{"compound": "Na7Al2Ga8Si14N31", "space_group": "R3", "method": "ML-r²SCAN", "electronic permittivity by r2SCAN": 4.2}
{"compound": "W2B", "space_group": "I4/mcm", "system": "(112) surface", "method": "ML-r²SCAN", "work function [eV]": 4.2}
{"compound": "zirconium yttrium lanthanum oxide glass (Y/(Zr+Y+La) = 0.15, La/(Zr+Y+La) = 0.05)", "method": "ML-r2SCAN+rVV10", "remark": "a learned potential made the glass", "density [g/cm³]": 5.5}
{"compound": "BLuCaSiOx glass (B:Lu:Ca:Si = 43:24:20:13)", "method": "ML-r2SCAN+rVV10", "remark": "a learned potential made the glass", "density [g/cm³]": 4.3}